Estimates, from a fitted model

# ML-estimated energy of formation [eV/atom]; ML-estimated Young's modulus [GPa]; ML-estimated atomic volume [Å³]; ML-estimated highest Raman-active frequency [cm-1]
MgSn: -0.20 42.6 24.3 188
K2BaCa2Br8: -2.31 22.3 34.8 208
Na3GaBr6: -1.54 17.7 29.5 258
CuPbO3: -0.86 75 13.09 627
RbH7C4N4: -0.09 19.9 10.47 3296
Be2Cu: -0.13 222 9.16 661
Zr0.6Y0.4O1.9009: -3.84 232 12.73 790
Rb3Li(MoO4)2: -2.23 31.3 18.53 936
Fe1.7Ge1.3O4: -1.72 131 11.27 800
K6Mo10O33: -2.07 35.6 15.96 993
Cs2Rb6Sn5Cl24: -1.67 14.8 31.2 317
VGaPd2: -0.43 118 14.37 212
Fe85Ge15: -0.07 176 11.99 300
Rb2NaCeCl6: -2.44 25.3 31.6 259
LuSn2: -0.57 97 24.9 169
BeSe7Yb4: -1.77 71 23.7 371
Ni2FeAl: -0.34 147 11.94 314
CrO0.0194N0.9506: -0.74 440 8.50 516
W2N: -0.18 385 11.91 562
ZnPdSe2O6: -1.06 46.4 14.26 824
Sr16P5N19: -1.08 98 16.69 1108
Rb2NaLuCl6: -2.44 28.6 29.1 285
MoSO: -1.45 156 14.50 656
Te0.13Se0.87: -0.01 32.0 27.5 232